C14H38Br4NiO10 (P-1)
functional: ML-DFT-HSE06
estimated band-gap energy: 4.4 eV

Ba5CaS6 (C2/m, #12)
functional: ML-DFT-HSE06
estimated band-gap energy: 3.0 eV

CaSeBr (C2/m, #12)
functional: ML-DFT-HSE06
estimated band-gap energy: 2.8 eV

YCoW2O8 (Cmce, #64)
functional: ML-DD-r2SCANH with spin-orbit coupling
estimated band-gap energy: 2.0 eV

ordered Na0.5Li0.5VMoO6 (R3, #146)
functional: ML-DFT-HSE06
estimated band-gap energy: 3.6 eV

CuSc23Po12S24 (Pmm2)
functional: ML-HSEsol
estimated band-gap energy: 0.8 eV

EuY2O4 (Fd-3m, #227)
functional: ML-DFT-HSE06
estimated band-gap energy: 1.7 eV

K6RbBaScBr12 (C2/c, #15)
functional: ML-DFT-HSE06
estimated band-gap energy: 4.9 eV

SrZr2Be3F16 (Pm, #6)
functional: ML-DFT-HSE06
estimated band-gap energy: 8.8 eV

ordered Sn0.25Ge0.25Si0.5 (I-42d, #122)
functional: ML-DFT-HSE06
estimated band-gap energy: 1.0 eV

Ac2ClF5 (Immm)
functional: ML-DFT-HSE06
estimated band-gap energy: 7.5 eV

Pr2CCl2 (R-3m)
functional: ML-DFT-HSE06
remark: 4f levels left out
estimated band-gap energy: 1.4 eV